Estimated by a model fitted to DFT

Pm-3m Ca3SnO(110) on F-43m ZnSe(110)
functional: estimated r²SCAN+rVV10
interface separation energy: 0.88 J/m2

HoTl(111) [Pm-3m]/Na2PtO2(011) [Immm]
functional: estimated r²SCAN+rVV10
remark: this method failed a lab check: work of separation
interface separation energy: 1.3 J/m2

VNi3(101) [I4/mmm]/RbNdSe2(0001) [R-3m]
functional: estimated r²SCAN+rVV10
remark: this method failed a lab check: work of separation
interface separation energy: 0.58 J/m2

KCl(100) [Fm-3m]/ZnSnSb2(100) [I-42d]
functional: estimated r²SCAN+rVV10
interface separation energy: 0.16 J/m2

ZrSiSe(001) [P4/nmm]/VRh3(100) [Pm-3m]
functional: estimated r²SCAN+rVV10
interface separation energy: 2.46 J/m2

NaCl(100) [Fm-3m]/TiO2(112) [I41/amd]
functional: estimated r²SCAN+rVV10
interface separation energy: 0.51 J/m2

Mo(110) on Li2SiO3(100) (lithium metasilicate structure)
functional: estimated r²SCAN+rVV10
remark: this method failed a lab check: a work of adhesion's change between two substrates
work of interfacial separation per unit area: 0.7 J/m2

Zr5Te4(110) [I4/m]/TbMg(100) [Pm-3m]
functional: estimated r²SCAN+rVV10
interface separation energy: 1.81 J/m2

PtSe2(0001) [P-3m1]/WB(112) [I41/amd]
functional: estimated r²SCAN+rVV10
interface separation energy: 1.15 J/m2

AlB2(10-12) [P6/mmm]/NbRu(110) [P4/mmm]
functional: estimated r²SCAN+rVV10
interface separation energy: 4.25 J/m2

NbIr3(111) [Pm-3m]/Zr2Ni(110) [I4/mcm]
functional: estimated r²SCAN+rVV10
interface separation energy: 5.45 J/m2

F-43m TiCoSb(110) on Fm-3m NaCl(100)
functional: estimated r²SCAN+rVV10
interface separation energy: 0.43 J/m2

AgLaOS(001) [P4/nmm]/Ge(111) [Fd-3m]
functional: estimated r²SCAN+rVV10
interface separation energy: 1.17 J/m2

R-3m CuAlO2(01-12) on P63/mmc K3Bi(10-10)
functional: estimated r²SCAN+rVV10
interface separation energy: 0.47 J/m2

scheelite-type BaWO4(101) with a Pd(111) overlayer
functional: estimated r²SCAN+rVV10
remark: this method failed a lab check: a work of adhesion's change between two substrates
work of interfacial separation per unit area: 0.66 J/m2

C2/m Ni3Sn4(001) on Pm-3m AuZn(111)
functional: estimated r²SCAN+rVV10
interface separation energy: 1.96 J/m2